compound & space group & functional & electronic polarisability [Å³ per formula unit] \\
\hline
In2SrSeO6 & C2/c, monoclinic & ML-HSE & 16.9 \\
CrInSbF6 & P3, trigonal & ML-r²SCAN+U+rVV10 and HSE06 & 14.9 \\
magnesium manganese hafnium sulfide MgMnHfS4 & Imma, orthorhombic & ML-r²SCAN and r²SCAN+rVV10 & 23.2 \\
Al2CeBa3Ge3O14 & P-1, triclinic & ML-HSE & 35.1 \\
Ni2In2S7 & F222 & ML-r²SCAN+U and HSE06 & 38.6 \\
BaSrCo2Ni2F14 & Cc & ML-r²SCAN+U and HSE06 & 21.9 \\
ZrO5 & Cm & ML-r²SCAN and r²SCAN+rVV10 & 8.2 \\
Sr4ON2 & P21/c, monoclinic & ML-HSE & 19.6 \\
calcium cadmium fluoride CaCd2F6 & P-31m, trigonal & ML-r²SCAN & 9.8 \\
Li3PoO4H & P21/m, monoclinic & ML-r²SCAN and r²SCAN+rVV10 & 10.6 \\
Ra3SiS5 & Pnma & ML-r²SCAN and r²SCAN+rVV10 & 34.4 \\
cesium thorium fluoride Cs2ThF6 & Immm, orthorhombic & ML-HSE & 12.7 \\
BaMg2B2O6 & P-1, triclinic & ML-HSE & 12.0 \\
praseodymium copper oxide PrCu2O4 & I41/a, tetragonal & ML-r²SCAN and HSE06 & 12.5 \\
calcium scandium gallium sulfide Ca2ScGaS5 & I-4, tetragonal & ML-r²SCAN & 28.7 \\
francium lead mercury fluoride Fr3PbHg2F9 & P-3m1, trigonal & ML-r²SCAN & 30.0 \\
Sr5P4O2F2 & Cc, monoclinic & ML-HSE & 36.2 \\
sodium aluminum molybdenum oxide NaAlMo2O8 & P1, triclinic & ML-r²SCAN & 16.9 \\
LuAlSbAsO8 & P21 & ML-r²SCAN & 14.2 \\
Bi2DyO4I & P4/mmm, tetragonal & ML-r²SCAN & 22.0 \\
Ca2BiNbO6 & C2/m & ML-r²SCAN & 19.1 \\
Li3Cu3Sn6B2N13 & F-43m & ML-r²SCAN & 41.4 \\
scandium silver sulfide ScAgS2 & Pnma, orthorhombic & ML-HSE & 13.3 \\
rubidium scandium oxide RbSc3O5 & Pnma, orthorhombic & ML-HSE & 14.0 \\
CuLaCaNa6Cs2Br14 & P-3m1, trigonal & ML-r²SCAN+rVV10 and HSE06 & 61.6 \\
Ag3Cd3Al3HfS11 & P212121, orthorhombic & ML-r²SCAN & 65.1 \\
PuI2Cl & Immm, orthorhombic & ML-HSE & 18.5 \\
SrBaH2N2 & Pnma, orthorhombic & ML-r²SCAN & 10.8 \\
TbAl3B4O12 & R32, rhombohedral & ML-HSE & 17.5 \\
FeGaInMgTeS4 & P-1, triclinic & ML-r²SCAN and r²SCAN+rVV10 & 30.9 \\
BaAl2Ge2O8 & P-3 & ML-HSE & 16.4 \\
barium gadolinium sulfide BaGd2S4 & Fd-3m, cubic & ML-r²SCAN & 28.2 \\